Surrogate-model predictions

ML-estimated r²SCAN+rVV10 run on I4/mcm Cr5B3(112) on P21/c Ba2Bi2O5(100) (remark: this method failed a lab check: work of separation) finished: work of separation = 2.58 J/m²
ML-estimated r²SCAN+rVV10 run on Zn(0001) on Si2N2O(110) (remark: this method failed its lab check) finished: work of separation = 1.21 J/m²